Estimated by a model fitted to DFT

A Li_i-Co_i pair in beta-Ga2O3 in #12 was studied in ML-HSE06 hybrid DFT (remark: shallow levels aren't counted), where its (2+/3+) charge transition level above the VBM equals 2.13 eV.
An interstitial vanadium atom complexed with a substitutional molybdenum impurity in diamond (C) was studied in surrogate HSE06 hybrid DFT (remark: shallow levels aren't counted), where its (2+/3+) charge transition level above the VBM equals 0.71 eV.
Within ML-HSE06 hybrid DFT, Ga on Si's site next to Sr on C's site in 4H-SiC in P63mc (remark: shallow levels aren't counted) is found to have a (−/0) charge transition level above the VBM of 1.74 eV.
Within ML-estimated HSE06 hybrid DFT, In on Zr's site next to Zn on Zr's site in monoclinic ZrO2 in P21/c (remark: shallow levels aren't counted) is found to have a (−/0) charge transition level above the VBM of 0.94 eV.
C on Al's site next to Sn on Al's site in alpha-Al2O3 in R-3c was studied in ML-predicted HSE06 hybrid DFT (remark: shallow levels aren't counted), where its (4−/3−) charge transition level above the VBM equals 6.58 eV.
A Fe_i-F_O pair in alpha-quartz SiO2 was studied in ML-predicted HSE06 hybrid DFT (remark: shallow levels aren't counted), where its (−/0) charge transition level above the VBM equals 5.73 eV.
Within ML-HSE06 hybrid DFT, a vacancy of O next to interstitial Ni in HfO2 in Pca21 (remark: shallow levels aren't counted) is found to have a (2−/−) charge transition level above the VBM of 5.2 eV.
An Y_Zr-Li_Hf pair in HfZrO4 in #7 (chemically ordered alloy) was studied in ML-HSE06 hybrid DFT (remark: shallow levels aren't counted), where its (0/+) charge transition level above the VBM equals 0.59 eV.
Within ML-HSE06 hybrid DFT, an interstitial vanadium atom complexed with an yttrium-for-gallium substitution in wurtzite GaN in #186 (remark: shallow levels aren't counted) is found to have a (0/+) charge transition level above the VBM of 2.86 eV.
W on Al's site next to interstitial H in wurtzite AlN in P63mc was studied in estimated HSE06 hybrid DFT (remark: shallow levels aren't counted), where its (0/+) charge transition level above the VBM equals 3.22 eV.